Predictions of a model fitted to DFT for real and hypothetical materials (not calculations)

crystal	space group	system	theory	remark	result
tetragonal cadmium zinc telluride Cd₃ZnTe₄	I4̄2m, #121	Li_{Cd} defect, in the growth that favours it most	ML-r²SCAN+rVV10 with HSE06 band edges	further charges may be stable	formation energy with Fermi level at valence band top (charge 0) 0.90 eV
triclinic K₂BaCdBr₆O₁₂	P1̄, #2	-	ML-r2SCAN	-	highest polar longitudinal frequency 810 cm-1
orthorhombic La₂TiO₅ (001) grown on orthorhombic germanium telluride (010)	-	-	ML-r²SCAN+rVV10 with HSE06 band edges	-	conduction offset (film less substrate) 1.80 eV
orthorhombic copper chromium vanadium selenide CuCrVSe₄	Imma, #74	-	ML-r2SCAN	-	widest phonon gap 5 cm-1
rhombohedral Zr-Tc compound Zr₈Tc	R32, #155	-	ML-r2SCAN	-	unscreened plasma energy of free electrons 3.16 eV
Fr2Mo3O9(TeO3)	P63	-	ML-r²SCAN shifted to the HSE06 gap	-	refractive index at 589 nm 2.21
orthorhombic Li₃UCl₂O₄	Cmcm, #63	-	ML-r²SCAN shifted to the HSE06 gap	-	efficiency of an ideal solar cell 0.5 μm thick by direct absorption 0.8 %
monoclinic nickel platinum oxide Ni₃PtO₅	C2/m, #12	-	ML-r²SCAN+U	-	largest atomic moment 1.68 μB
monoclinic La-Mg-In compound La₂MgIn₂	C2/m, #12	-	ML-r2SCAN	-	Debye temperature 226 K
rhombohedral Er₄Cd₂GaAsS₈	R3m, #160	at 300 K	ML-r2SCAN	-	lattice thermal conductivity (c) 2.96 W/(m K)
trigonal palladium cobalt bromide PdCo₂Br₆	P3̄1m, #162	at 300 K	ML-r²SCAN+U	-	lattice thermal conductivity (c) 1.17 W/(m K)
tetragonal calcium zinc nitride Ca₂ZnN₂	I4/mmm, #139	-	ML-r2SCAN	-	highest phonon frequency 796 cm-1
rhombohedral Sr₂Sc₆In₄Sn₃Sb	R3̄m, #166	-	ML-r2SCAN	-	mean interband ε2 from 800 to 2500 nm 27.3
Ag10H8Br2HgN2S2	C2/c	-	ML-r²SCAN + spin-orbit coupling	-	conduction spin splitting coefficient α 0.0000 eV Å
rhombohedral manganese vanadium telluride MnVTe₃	R3̄, #148	-	ML-r²SCAN+rVV10	-	size of the spin polarisation at Fermi level 98.8 %
monoclinic SrCrO₄	-	-	ML-r2SCAN	-	estimated least direct gap 3.18 eV
Mg3Pd2Au3	Pmmm	-	ML-r2SCAN	-	elastic constant (C13) 100 GPa
tetragonal InAsO₄	I4₁/a, #88	-	ML-r2SCAN	-	reflectance below the gap 0.112
rhombohedral strontium niobium oxide Sr₃Nb₂O₈(0001)	R3̄m, #166	from the bulk band edges	ML-r2SCAN	-	electron affinity -0.37 eV
rhombohedral calcium titanium oxide CaTiO₃	R3m, #160	-	ML-r2SCAN	-	largest longitudinal e 5.50 C/m²
Rb4FeCo3Mo14N25	I4/m	-	ML-PBEsol	-	largest atomic moment 2.10 μB
TiSnGa4	I4/mcm	-	ML-r2SCAN	-	states at the Fermi level 0.456 per eV per atom
triclinic K₂WCl₂F₄	P1̄, #2	-	ML-r²SCAN+U	-	Young's modulus 21.7 GPa
orthorhombic Ti-Cu-Bi compound TiCuBi	Pmma, #51	-	ML-r²SCAN+rVV10	-	resistivity times mean free path along worst axis 124 ×10⁻¹⁶ Ω m²
orthorhombic Mn-Pd compound MnPd₂(1 0 0)	Pnma, #62	-	ML-r2SCAN	-	tensile surface stress averaged over directions 1.30 N/m
W3In	Pm-3n	-	ML-r2SCAN	-	colour CIELAB (L*) 79.7
6H-SiC (0001̄) contacted by Zr₂Pd	-	-	ML-r²SCAN with HSE06 band edges	this method failed a lab check	hole barrier 1.99 eV
rhombohedral La-Hf-Ir compound La₂Hf₂Ir₃	R3̄m, #166	-	ML-r2SCAN	-	formation energy with spin-orbit coupling -0.85 eV/atom
monoclinic RaSO₄	P2₁/c, #14	-	ML-r2SCAN	-	elastic constant (C13) 35 GPa
triclinic lithium copper magnesium chloride Li₂CuMgCl₆	P1, #1	-	ML-r²SCAN shifted to the HSE06 gap	-	Abbe number 17.5
monoclinic PaSb₃Mo₂Br₁₈	C2/c, #15	-	ML-r²SCAN+U+rVV10	-	distance to the next valence band of its spin 0.013 eV
tetragonal La-Pd-Au-Ga compound La₂Pd₃AuGa₄	P4̄m2, #115	-	ML-r2SCAN	-	interband ε2 (5 eV) 7.21